Machine-learning estimates, not calculations

ML-r2SCAN+rVV10 run on NaCl-type ThSe(100) on top of orthorhombic OsP2(101) (remark: this method failed a lab check: work of separation) finished: work of separation = 2.9 J/m2
ML-r2SCAN+rVV10 run on cubic CaF2(110) on top of trigonal Ge2Sb2Te5(0001) finished: work of separation = 0.3 J/m2
ML-r2SCAN+rVV10 run on corundum-structured In2O3(01−12)–Mo(110) interface (remark: this method failed a lab check: a work of adhesion's change between two substrates) finished: work of separation = 3 J/m2
ML-r2SCAN+rVV10 run on rhombohedral NaYS2(10-11) on top of tetragonal La2O2Te(101) finished: work of separation = 0.8 J/m2
ML-r2SCAN+rVV10 run on MAX-phase Ti2GaN(0001) on top of monoclinic As2Te3(201) (remark: this method failed a lab check: work of separation) finished: work of separation = 3.4 J/m2
ML-r2SCAN+rVV10 run on Cmcm ZrSi2(001) on P4/mmm CuAu(101) finished: work of separation = 2.7 J/m2
ML-r2SCAN+rVV10 run on NaCl-type ThSe(100) on top of orthorhombic Sb2Se3(101) (remark: this method failed a lab check: work of separation) finished: work of separation = 1.1 J/m2
ML-r2SCAN+rVV10 run on rhombohedral Fe2O3(10-11) on top of cubic Rb2PtCl6(100) finished: work of separation = 0.3 J/m2
ML-r2SCAN+rVV10 run on tetragonal BaSrTi2O6(100) [perovskite (110)] on top of ilmenite-type CaSnO3(10-14) finished: work of separation = 1.7 J/m2
ML-r2SCAN+rVV10 run on Fm-3m Xe(111) on F-43m InP(111)B finished: work of separation = 0.1 J/m2
ML-r2SCAN+rVV10 run on hexagonal AuSn(10-11) on top of tetragonal WSi2(110) finished: work of separation = 2 J/m2
ML-r2SCAN+rVV10 run on tetragonal TiSb2(101) on top of hexagonal Ta3AlC2(0001) finished: work of separation = 3.4 J/m2
ML-r2SCAN+rVV10 run on hexagonal Hf3Al3C5(0001) on top of tetragonal CoPt(001) finished: work of separation = 3.6 J/m2
ML-r2SCAN+rVV10 run on tungsten carbide-structured TaN(10−10)–Be(0001) interface (remark: this method has passed no lab check, and failed one on pairs that react) finished: work of separation = 1.9 J/m2
ML-r2SCAN+rVV10 run on orthorhombic NiSi(001) on top of cubic HfRu(100) finished: work of separation = 4.4 J/m2
ML-r2SCAN+rVV10 run on orthorhombic BaBr2(100) on top of cubic RbCaF3(100) finished: work of separation = 0.4 J/m2
ML-r2SCAN+rVV10 run on rhombohedral KLaS2(10-14) on top of tetragonal CdZnTe2(112) [zincblende (110)] finished: work of separation = 0.5 J/m2
ML-r2SCAN+rVV10 run on cubic CdS(100) on top of rhombohedral CuFeO2(01-12) finished: work of separation = 0.8 J/m2
ML-r2SCAN+rVV10 run on P21212 Pd7Se4(110) on I4/mmm WSi2(101) finished: work of separation = 2.5 J/m2
ML-r2SCAN+rVV10 run on Pmmm KAuO2(010) on F-43m TiNiSn(110) finished: work of separation = 0.4 J/m2
ML-r2SCAN+rVV10 run on orthorhombic TlI(111) on top of cubic CsPbF3(100) finished: work of separation = 0.3 J/m2
ML-r2SCAN+rVV10 run on tetragonal BaWO4(101) on top of tetragonal LuVO4(110) finished: work of separation = 0.6 J/m2
ML-r2SCAN+rVV10 run on rutile IrO2(101) on top of delafossite CuCrO2(11-20) (remark: this method failed a lab check: work of separation) finished: work of separation = 1.5 J/m2
ML-r2SCAN+rVV10 run on cubic Laves phase PrPt2(111) on top of InSe(0001) [P63/mmc] (remark: this method failed a lab check: work of separation) finished: work of separation = 1.3 J/m2